A fitted model's guesses (not calculations).

With ML-r2SCAN+rVV10, we obtain for F-43m InP(110) on Fm-3m SrS(100) (remark: this method failed a lab check) a separation work of 0.41 J/m2.
Calculations on the YOF(0001)/Hf3Ge2(100) interface with ML-r2SCAN+rVV10 (remark: this method failed a lab check) yield a separation work of 1.04 J/m2.
Calculations on the MnPt(001)/WP2(111) interface, coincidence cell 3 with ML-r2SCAN+rVV10 (remark: this method failed a lab check) yield a separation work of 3.29 J/m2.
With ML-r2SCAN+rVV10, we obtain for the CaSnF6(01-12)/InSiTe3(0001) interface (remark: this method failed a lab check) a separation work of 0.18 J/m2.
Calculations on the GeS(100)/TiO(001) interface with ML-r2SCAN+rVV10 (remark: this method failed a lab check) yield a separation work of 1.63 J/m2.
With ML-r2SCAN+rVV10, we obtain for the LuMg(100)/Cu3TaTe4(110) interface (remark: this method failed a lab check) a separation work of 1.98 J/m2.
With ML-r2SCAN+rVV10, we obtain for the PbSe(100)/hexagonal GaN(10-10) interface (remark: this method failed a lab check) a separation work of 0.94 J/m2.
Calculations on Fm-3m Ir(110) on Fm-3m RbF(100) with ML-r2SCAN+rVV10 (remark: this method failed a lab check) yield a separation work of 0.66 J/m2.
With ML-r2SCAN+rVV10, we obtain for the Nd2O2Se(0001)/As2Se3(010) interface (remark: this method failed a lab check) a separation work of 0.39 J/m2.
Calculations on Pm-3m Sc3InN(111) on Fm-3m Cu(100) with ML-r2SCAN+rVV10 (remark: this method failed a lab check) yield a separation work of 3.43 J/m2.
With ML-r2SCAN+rVV10, we obtain for the orthorhombic SrZrO3(010)/SnO2(110) interface (remark: this method failed a lab check) a separation work of 1.74 J/m2.
With ML-r2SCAN+rVV10, we obtain for the ZnTe(110)/MgAl2Se4(0001) interface (remark: this method failed a lab check) a separation work of 0.17 J/m2.
With ML-r2SCAN+rVV10, we obtain for the AgGaS2(103)/CuGaO2(11-20) interface (remark: this method failed a lab check) a separation work of 1.06 J/m2.
Calculations on the Ag2O3(010)/BaZnO2(10-10) interface with ML-r2SCAN+rVV10 (remark: this method failed a lab check) yield a separation work of 2.02 J/m2.
Calculations on the Ni3P(110)/Ba2MgWO6(100) interface with ML-r2SCAN+rVV10 (remark: this method failed a lab check) yield a separation work of 1.53 J/m2.
With ML-r2SCAN+rVV10, we obtain for the tetragonal YSi2(001)/Cu2ZnSnSe4(100) interface (remark: this method failed a lab check) a separation work of 1.33 J/m2.
With ML-r2SCAN+rVV10, we obtain for Pnma Cr3C2(001) on P21/m ZrS3(001) (remark: this method failed a lab check) a separation work of 2.62 J/m2.
Calculations on the Ca5P3O12F(11-20)/TiS3(001) interface with ML-r2SCAN+rVV10 (remark: this method failed a lab check) yield a separation work of 0.31 J/m2.
Calculations on Fd-3m LaPt2(111) on Pnma Sr3SiO(010) with ML-r2SCAN+rVV10 (remark: this method failed a lab check) yield a separation work of 1.77 J/m2.
Calculations on P4/mbm YB4(100) on R-3m GeSb2Te4(0001) with ML-r2SCAN+rVV10 (remark: this method failed a lab check) yield a separation work of 1.50 J/m2.
With ML-r2SCAN+rVV10, we obtain for the CaHI(001)/Cu3VSe4(100) interface (remark: this method failed a lab check) a separation work of 0.47 J/m2.
With ML-r2SCAN+rVV10, we obtain for the W2C(010)/Gd2O3(110) interface (remark: this method failed a lab check) a separation work of 2.30 J/m2.
Calculations on the FeNi(001)/WP2(010) interface with ML-r2SCAN+rVV10 (remark: this method failed a lab check) yield a separation work of 3.24 J/m2.
Calculations on the TaS2(0001)/WSe2(0001) interface with ML-r2SCAN+rVV10 (remark: this method failed a lab check) yield a separation work of 0.36 J/m2.